{"compound": "amorphous Si0.65Ta0.22Y0.13O1.176N0.579", "method": "an ML model of a learned potential", "specific mass [g/cm3]": 4.29}
{"compound": "trigonal Ti3Y4Ac2Rb2Te10(0001)", "space_group": "P3m1", "method": "ML-r²SCAN", "surface energy γ [J m⁻²]": 0.31}
{"compound": "I-42m Cu2CdSnTe4(001) on Pnma Sr3GeO(100)", "method": "ML-r2SCAN+rVV10 with HSE06 band edges", "valence band lineup (Cu2CdSnTe4 measured from Sr3GeO) [eV]": -0.53}
{"compound": "monoclinic Ba6Te5", "space_group": "P2/c", "method": "ML-r2SCAN+rVV10", "predicted band gap [eV]": 0.00}
{"compound": "Fm-3m Mg2Ge(111) on Pnma LaAsTe(001)", "method": "ML-r2SCAN+rVV10 with HSE06 band edges", "valence band lineup (Mg2Ge measured from LaAsTe) [eV]": 0.25}
{"compound": "tetragonal ordered Hg0.5Zn0.5SnSb2", "space_group": "I-4", "method": "ML-r2SCAN+rVV10", "Drude plasma frequency [eV]": 0.77}
{"compound": "trigonal ordered ZrSe0.5S1.5", "space_group": "P3m1", "system": "Nb at the Zr position", "method": "ML-r2SCAN+rVV10 with HSE06 band edges", "remark": "further charges may be stable", "(1+/0) thermodynamic transition level above the valence band edge [eV]": 0.87}
{"compound": "orthorhombic CdLi2GeSe4", "space_group": "Pmn2_1", "method": "ML-r²SCAN", "lattice contribution to the thermal conductivity at 300 K (directional average, single isotope per element, r2SCAN + BTE) [W m⁻¹ K⁻¹]": 3.4}
{"compound": "AgIn4GaSe8", "space_group": "P-42m", "method": "ML-r2SCAN and r2SCAN+rVV10", "high-frequency relative permittivity": 7.29}
{"compound": "InY2N3", "space_group": "Cmc21", "method": "ML-DD-RSH-CAM with spin-orbit coupling", "predicted band gap [eV]": 2.62}
{"compound": "triclinic CdCr2Al4S10", "space_group": "P-1", "method": "ML-r²SCAN", "average linear thermal expansion coefficient at 300 K [10⁻⁶/K]": 8.9}
{"compound": "Ge/Al0.25Ga0.75As0.8125P0.1875 interface, coherently strained to (001)-oriented GaAs", "method": "ML-HSE06+SOC", "remark": "this method failed a lab check", "valence band lineup (Ge measured from Al0.25Ga0.75As0.8125P0.1875) [eV]": 0.79}
{"compound": "β-Al0.5In0.25Ga1.25O3/β-Al1.5In0.25Ga0.25O3 interface, coherently strained to (001)-oriented β-Al0.75In0.25GaO3", "method": "an ML model of a dielectric-dependent hybrid+SOC", "remark": "this method failed a lab check", "conduction band lineup (β-Al1.5In0.25Ga0.25O3 measured from β-Al0.5In0.25Ga1.25O3) [eV]": 0.67}
{"compound": "ML PbI2 on a Pb(111) electrode", "method": "ML-r2SCAN+rVV10", "unrelaxed work of adhesion [J m⁻²]": 0.25}
{"compound": "Cu alloyed with Ca (T = 700 K)", "method": "ML-r²SCAN", "grain-boundary segregation free energy ΔG_seg [eV]": -1.35}
{"compound": "monolayer MoTe2 on Ag(111)", "method": "ML-r2SCAN+rVV10", "unrelaxed work of adhesion [J m⁻²]": 0.78}
{"compound": "orthorhombic SiNaCl(0 1 0)", "space_group": "Pmn2_1", "system": "from the bulk band edges", "method": "ML-r2SCAN+rVV10", "valence band maximum below the vacuum level [eV]": 3.94}
{"compound": "ML MoTe2 on a Sc(0001) electrode", "method": "ML-r2SCAN+rVV10", "unrelaxed work of adhesion [J m⁻²]": 1.64}
{"compound": "orthorhombic HfAg2BaO4", "space_group": "I222", "method": "ML-r2SCAN and r2SCAN+rVV10", "high-frequency relative permittivity": 4.56}
{"compound": "hexagonal Gd2NaH2S2(0001)", "space_group": "P6_3/mmc", "method": "ML-r²SCAN", "vacuum work function [eV]": 1.60}
{"compound": "tetragonal WAl2Ca3Sr6O21", "space_group": "P4/mmm", "method": "ML-r²SCAN", "effective mass (holes) [m_e]": 2.44}
{"compound": "non-crystalline SiMgOxNy (Si:Mg = 70:30, O:N = 93:7)", "method": "ML-r²SCAN", "remark": "a learned potential made the glass", "predicted electronic gap counting tail states [eV]": 3.88}
{"compound": "Ba3(BO3)P", "space_group": "P63/mmc", "system": "P vacancy", "method": "ML-DD-RSH-CAM", "remark": "further charges may be stable", "(1+/0) thermodynamic transition level above the valence band edge [eV]": 2.62}
{"compound": "amorphous Ag5Ge25Se38S32", "method": "ML-r2SCAN with HSE06's shift", "remark": "a learned potential made the glass; this method failed a lab check", "predicted Tauc band gap [eV]": 1.67}